Rough figures, taken from calculations and perturbed at random

wurtzite GaN (P63mc), C on N's site next to Fe on Ga's site; approximate HSE06 hybrid DFT; binding energy (positive if they attract) (between neutral defects) 1.04 eV
SiC (silicon carbide) (F-43m, #216), diffusion of Si-site N via Si vacancies, 3C, charge state +1, unpaired electrons: 2; approximate HSE06 hybrid DFT (remark: In r2SCAN a form with the empty site further from the guest, or the host further rearranged, lies up to 0.4 eV below the lowest compact form; In r2SCAN the search met a form with two or more host atoms on other elements' sites, 6.0 eV under the path's top; The r2SCAN search in 128 sites also met a path whose top is at only about 4.5 eV); migration barrier (in all three dimensions) 5.42 eV
SiO₂ (silica) (P3₂21, #154), migration of the F interstitial, α-quartz, charge state -1; approximate r2SCAN meta-GGA; migration barrier (along [0 0 1]) 0.64 eV
alpha-quartz GeO2 (P3121), Ti on Ge's site; approximate HSE06 hybrid DFT; transition level above valence band (+1/0) 0.01 eV